Learned estimates of DFT results for known or invented materials (not first-principles results).

[ML-HSE06] AlAg₂BS₄ in I-4, tetragonal, V_{Al} (remark: further charges may be stable): transition level above valence band (0/-1) = 0.89 eV
[ML-r2SCAN+rVV10] 1L MoSi₂N₄/CoSi₂ (111) interface: unrelaxed work of separation = 0.34 J/m²
[ML-r2SCAN, quasi-harmonic to first order] Hf3Ir6Ru2Pt7W in C2/m: mean linear thermal expansion at 300 K by r2SCAN = 7.1 10⁻⁶/K
[ML-r2SCAN+rVV10] Bi (0001) coating on PbWO₄ (101) (remark: this method failed a lab check): work of separation = 0.27 J/m²
[ML-r2SCAN] AlSc₁₀SbAs₃Se₅ in P2/m, monoclinic: formation energy = -1.56 eV/atom
[ML-r2SCAN] a-SiO₂/(Ag,Ge)Ox/a-HfO₂ (Ag:Ge = 50:50 in the interlayer) (remark: a learned potential made the glass; this method failed a lab check; the HfO2 is largely crystalline): threshold shift = -0.710 V
[ML-RPBE] Mn8AgW2 in C2/m, (112) surface: adsorption energy of O by RPBE = -1.34 eV
[ML-r2SCAN] MnW₅Ta₆ in Immm, orthorhombic: plasma frequency = 5.07 eV